Machine-learning estimates for known or invented materials

With ML-r²SCAN+rVV10, we obtain for Ni(111) in contact with Pd₂Si(101̄1) (remark: this method failed a lab check) a work of separation of 3.2 J/m2.
Calculations on Tl(0001) in contact with YTaO₄(010) with ML-r²SCAN+rVV10 (remark: this method failed a lab check) yield a work of separation of 0.4 J/m2.
Calculations on Al₃Sc(111) in contact with Ti-ended Ti₅Si₃(0001) with ML-r²SCAN+rVV10 (remark: this method failed a lab check) yield a work of separation of 2.6 J/m2.
Calculations on Co(0001) in contact with Nb-ended Nb₂AlC(0001) with ML-r²SCAN+rVV10 (remark: this method failed a lab check) yield a work of separation of 5.1 J/m2.
With ML-r²SCAN+rVV10, we obtain for Cd(0001) in contact with Sn-ended Ti₂SnC(0001) (remark: this method failed a lab check) a work of separation of 1.2 J/m2.
With ML-r²SCAN+rVV10, we obtain for CuAu(101) in contact with Sc-ended ScB₂(0001) (remark: this method failed a lab check) a work of separation of 3.6 J/m2.
Calculations on Sr(001) in contact with Mo-ended SrMoO₃(001) with ML-r²SCAN+rVV10 (remark: this method failed a lab check) yield a work of separation of 2.1 J/m2.
Calculations on CoAl(110) in contact with O-ended PtCoO₂(0001) with ML-r²SCAN+rVV10 (remark: this method failed a lab check) yield a work of separation of 3.5 J/m2.
With ML-r²SCAN+rVV10, we obtain for Ta(110) in contact with CeO₂(111) (remark: this method failed a lab check) a work of separation of 2.9 J/m2.
With ML-r²SCAN+rVV10, we obtain for Ni(111) in contact with MoSi₂(101) (remark: this method failed a lab check) a work of separation of 4.3 J/m2.
Calculations on Co(0001) in contact with Ta₂O₅(110) with ML-r²SCAN+rVV10 (remark: this method failed a lab check) yield a work of separation of 1.3 J/m2.
Calculations on CuPd(110) in contact with Al-ended Ti₃AlC₂(0001) with ML-r²SCAN+rVV10 (remark: this method failed a lab check) yield a work of separation of 3.9 J/m2.
Calculations on Mo(110) in contact with V-ended VB₂(0001) with ML-r²SCAN+rVV10 (remark: this method failed a lab check) yield a work of separation of 5.8 J/m2.
Calculations on Ir(001) on TiC(001) (rock salt structure) with ML-r²SCAN+rVV10 (remark: this method failed a lab check) yield a work of separation of 4.1 J/m2.
With ML-r²SCAN+rVV10, we obtain for TiAl(101) in contact with NaTaO₃(001) (remark: this method failed a lab check) a work of separation of 1.8 J/m2.
With ML-r²SCAN+rVV10, we obtain for Ag(001) in contact with ReB₂(101̄0) (remark: this method failed a lab check) a work of separation of 2.7 J/m2.